Estimated by a model fitted to DFT

orthorhombic FeAl<sub>6</sub>(001) on top of scheelite-type CaZnF<sub>4</sub>(112) | estimated r²SCAN+rVV10 (remark: this method failed a lab check: work of separation) | work of separation W<sub>sep</sub>: 1.23 J/m^2